A fitted model's guesses for possibly hypothetical materials (not first-principles results).

Within ML-HSE06, on the structure from r2SCAN+U, NiV2O5 (space group Cmcm) is found to have a high-frequency dielectric constant of 4.95. Pu5AgSb3 (space group P6_3/mcm) was studied in ML-DFT-r2SCAN, where its Drude plasma energy ħΩ_p equals 1.59 eV. Within ML-DFT-r2SCAN, Cs6RbYP2S2O8 (space group P-1) is found to have a hole eff. mass of 11.1 mₑ. Within ML-r2SCAN+rVV10, Pt(111) on top of ScB2(10−11) (remark: this method failed a lab check) is found to have a reversible work per unit area to separate the interface into two free surfaces of 4.44 J/m2. Within ML-r2SCAN+rVV10, Ti(0001) on TiO2-ended BaTiO3(001) (cubic perovskite structure) (remark: this method failed a lab check) is found to have a reversible work per unit area to separate the interface into two free surfaces of 3.54 J/m2. Ba4Sr4In8O19 (space group C2) was studied in ML-r2SCAN+U, where its hole eff. mass equals 2.61 mₑ. amorphous Zr0.42Nb0.25Lu0.23Hf0.1Ox was studied in ML-r2SCAN+rVV10 (remark: a learned potential made the glass), where its per-atom formation energy equals -3.48 eV per atom. Within ML-r2SCAN+rVV10, amorphous SrTiOx (Sr:Ti = 91:9) (remark: a learned potential made the glass) is found to have a modulus of elasticity in tension of 53 GPa. Within an ML model of the study of a defect (r2SCAN, against HSE06's band edges), Pm on Cu's site in Cu2GeTeS2 (space group Imm2) (remark: further charges may be stable) is found to have a ΔH_f of the defect at E_F = E_VBM + E_g/2 in its most favorable growth limit of 2.71 eV. Within ML-r2SCAN+rVV10, K4HfVTe6O24 (space group C2/c) is found to have a G of 52 GPa. Within ML-r2SCAN+rVV10, the Ge2Te2As (100) surface (space group Cmc2_1) is found to have a vacuum work function of 4.76 eV. Within ML-r2SCAN+rVV10, the KLiMgSiS4 (001) surface (space group I-4) is found to have a γ_surf of 0.56 J/m2. Within ML-r2SCAN+rVV10, the ThGeSe3 (100) surface (space group P2_1/m) is found to have a valence band maximum below the vacuum level of 5.50 eV. Within ML-r2SCAN+rVV10, MnCuAgSn5S7 (space group P-1) is found to have an average electron effective mass of 0.48 mₑ. Within ML-DFT-r2SCAN, CaCu8Rh4 (space group I4/mmm) is found to have an estimated band gap E_g of 0.00 eV. amorphous Zr58Hf33Ge9 oxide was studied in ML-DFT-r2SCAN (remark: a learned potential made the glass), where its zero-frequency dielectric constant equals 20.7. V5Ga2Si (space group I4/mcm) was studied in ML-DFT-r2SCAN, where its ΔE_f equals -0.37 eV per atom. Within ML-DFT-r2SCAN, Sc2ZrIn (space group P4/mmm) is found to have a ΔE_f of -0.31 eV per atom. Within ML-r2SCAN with HSE06 band edges, O-site N in CdSeO4 (space group I4_1/a) (remark: further charges may be stable) is found to have a (0/-1) charge transition level above the VBM of 2.41 eV. the Sc21Ga7Si2Te9 (211) surface (space group P4/mbm) was studied in ML-r2SCAN+rVV10, where its γ_surf equals 1.19 J/m2. Within ML-r2SCAN+rVV10 with HSE06 band edges, a PbI2(0001) [4H polytype]/InP(100) stack, lattice match 2 is found to have a valence band step from the substrate to the film of -1.84 eV. a Ba2BiSbO6(10-14)/orthorhombic perovskite NdInO3(001) stack was studied in ML-r2SCAN+rVV10 with HSE06 band edges (remark: 4f levels left out), where its valence band step from the substrate to the film equals 1.03 eV. Within ML-r2SCAN+U, CaCr2HfO6 (space group R3) is found to have a bulk modulus of 188 GPa. Ba8As2P3 (space group Pbca) was studied in ML-DFT-r2SCAN, where its bulk modulus equals 27.6 GPa.